Machine-learning estimates for possibly hypothetical materials.

When melt-quenched amorphous Te₀.₆₅Zr₀.₁₆Ta₀.₁₃La₀.₀₆O₂.₀₃₅ is calculated with ML-r2SCAN+rVV10 (remark: a learned potential made the glass), the energy of formation from the elements is -1.93 eV per atom.
We ran ML-r2SCAN+rVV10 on melt-quenched amorphous SiYOxNy (Si:Y = 75:25, O:N = 35:65) (remark: a learned potential made the glass) and found that its energy of formation from the elements is -1.92 eV per atom.
When melt-quenched amorphous SrSiOxNy (Sr:Si = 62:38, O:N = 66:34) is calculated with ML-r2SCAN+rVV10 (remark: a learned potential made the glass), the energy of formation from the elements is -2.49 eV per atom.
When a-B₁₆Fe₇₁Ga₁₃ is calculated with ML-r²SCAN (remark: a learned potential made the glass), the energy of formation from the elements is 0.02 eV per atom.
When melt-quenched amorphous Si₀.₇₈P₀.₁₅In₀.₀₇O₂.₀₄ is calculated with ML-r2SCAN+rVV10 (remark: a learned potential made the glass), the energy of formation from the elements is -2.77 eV per atom.
When amorphous Fe79P21 oxynitride with 39% N is calculated with ML-r2SCAN+rVV10 (remark: a learned potential made the glass), the energy of formation from the elements is -1.42 eV per atom.
We ran ML-r2SCAN+rVV10 on melt-quenched amorphous Hf₀.₈₁Al₀.₁₄Mg₀.₀₅O₁.₈₈ (remark: a learned potential made the glass) and found that its energy of formation from the elements is -3.64 eV per atom.
We ran ML-r2SCAN+rVV10 on melt-quenched amorphous In₀.₅₂P₀.₂₄Zn₀.₁₄Si₀.₁O₁.₇₂ (remark: a learned potential made the glass) and found that its energy of formation from the elements is -2.14 eV per atom.